tetragonal FeNb6Zr in I4/mmm, no. 139 | ML-DFT-r2SCAN | maximum ρλ over the transport axes: 15 ×10⁻¹⁶ Ω m²
In3Cr2YSe6 in C2/m | ML-r2SCAN+rVV10 | maximum ρλ over the transport axes: 105 ×10⁻¹⁶ Ω m²
rhombohedral B12Ca7Co12 in R-3m, no. 166 | ML-DFT-r2SCAN | maximum ρλ over the transport axes: 80 ×10⁻¹⁶ Ω m²
rhombohedral MoN4WY2 in R3, no. 146 | ML-DFT-r2SCAN | maximum ρλ over the transport axes: 91 ×10⁻¹⁶ Ω m²
orthorhombic InSeTe in Cmcm, no. 63 | ML-r2SCAN+rVV10 | maximum ρλ over the transport axes: 340 ×10⁻¹⁶ Ω m²
monoclinic Ge2La6SSb3 in C2/m, no. 12 | ML-r2SCAN+rVV10 | maximum ρλ over the transport axes: 44 ×10⁻¹⁶ Ω m²
monoclinic AsP2Sc6Te3 in C2/m, no. 12 | ML-DFT-r2SCAN | maximum ρλ over the transport axes: 62 ×10⁻¹⁶ Ω m²
monoclinic Eu2MgO6Re in P2_1/c, no. 14 | ML-DFT-r2SCAN | maximum ρλ over the transport axes: 136 ×10⁻¹⁶ Ω m²
monoclinic Al4Cu2Ge7Mg8 in Pm, no. 6 | ML-DFT-r2SCAN | maximum ρλ over the transport axes: 82 ×10⁻¹⁶ Ω m²
rhombohedral Au4LaMgSn2 in R-3m, no. 166 | ML-DFT-r2SCAN | maximum ρλ over the transport axes: 26 ×10⁻¹⁶ Ω m²
PdTe2Se4 in Cmmm | ML-r2SCAN+rVV10 | maximum ρλ over the transport axes: 20 ×10⁻¹⁶ Ω m²
BaTa2 in P63/mmc | ML-DFT-r2SCAN | maximum ρλ over the transport axes: 29 ×10⁻¹⁶ Ω m²
rhombohedral Hf13Mo3N16 in R3m, no. 160 | ML-DFT-r2SCAN | maximum ρλ over the transport axes: 43 ×10⁻¹⁶ Ω m²
Ca2LaBiN in P4/mmm | ML-DFT-r2SCAN | maximum ρλ over the transport axes: 26 ×10⁻¹⁶ Ω m²
tetragonal AuGe2Zn4 in I4/mmm, no. 139 | ML-DFT-r2SCAN | maximum ρλ over the transport axes: 18 ×10⁻¹⁶ Ω m²
tetragonal Al12Au3Pt in P4/mmm, no. 123 | ML-DFT-r2SCAN | maximum ρλ over the transport axes: 19 ×10⁻¹⁶ Ω m²